Surrogate-model predictions

crystal & space group & case & functional & result \\
\hline
m-HfO2 & - & Ta_Hf-W_Hf complex & surrogate HSE06 & fixed-charge binding energy (q = +1) 0.06 eV \\
4H-SiC & - & Bi_Si-Ta_Si complex & ML-estimated HSE06 & binding energy when E_F lies at the valence band's top -0.36 eV \\
bulk hexagonal BN & - & P_N-Cr_i complex & ML-HSE06 & equilibrium binding energy at the conduction band's bottom 2.2 eV \\
β-Si3N4 & - & Sr occupying one Si site as a nearest neighbour of Na at a site normally held by Si & estimated HSE06 & energy released by the reaction Na_Si(-1) + Sr_Si(-1) → Na_Si–Sr_Si(-2) 1.36 eV \\
diamond cubic Si & Fd-3m & nearest-neighbour configuration of the Na_i defect and one Cu atom in an interstitial position & surrogate HSE06 & energy released by the reaction Cu_i(0) + Na_i(+1) + e⁻ → Cu_i–Na_i(0) 0.37 eV \\
zinc-blende AlAs & - & arsenic vacancy beside titanium substituting for aluminum & estimated HSE06 & pair binding energy for a Fermi level at the valence band's top -0.37 eV \\
β-Ga2O3 & - & N_O-Cr_i pair & surrogate HSE06 & fixed-charge binding energy for N_O(-1) + Cr_i(+1) → N_O–Cr_i(0) 0.75 eV \\
wurtzite GaN & - & Zn on Ga's site next to interstitial O & surrogate HSE06 & neutral complex dissociation energy 1.07 eV \\
InGaZnO4 & P2/m & complex of Sr in place of one Ga atom and an O_i interstitial, an ordered alloy & ML-predicted HSE06 & association energy for Sr_Ga(+1) + O_i(+1) → Sr_Ga–O_i(+2) 0.59 eV \\
zinc-blende InP & - & Na at a site normally held by In and Ga substituting for P side by side & ML-HSE06 & pair binding energy for a Fermi level at the conduction band's bottom -0.42 eV \\
anatase TiO2 & I41/amd & As on Ti's site next to C on O's site & ML-HSE06 & binding energy with the Fermi level at the host's own trapped hole's level 0.08 eV \\
bixbyite In2O3 & - & 1NN complex of Ca on the In sublattice with one K atom in place of a host In atom & ML-estimated HSE06 & pair binding energy at total charge +1 1.33 eV \\
zinc-blende GaAs & - & Mg_Ga substitutional defect as a nearest neighbour of the Y_Ga substitutional defect & ML-estimated HSE06 & binding energy (positive if they attract) (Fermi level at the valence band's top) -0.01 eV \\
alpha-quartz GeO2 & P3121 & vacancy of Ge next to a vacancy of Ge & estimated HSE06 & Fermi-level-dependent binding energy at the conduction band's bottom -3.55 eV \\
θ-Al2O3 & - & Te at an O site next to Y on the Al site & ML-predicted HSE06 & binding energy (positive if they attract) (Te_O(+3) + Y_Al(0) → Te_O–Y_Al(+3)) 0.91 eV \\
wurtzite ZnO & - & nearest-neighbour configuration of the Ga-on-Zn substitution and a single K interstitial & ML-HSE06 & pair binding energy (Ga_Zn(+1) + K_i(+1) → Ga_Zn–K_i(+2)) -0.5 eV \\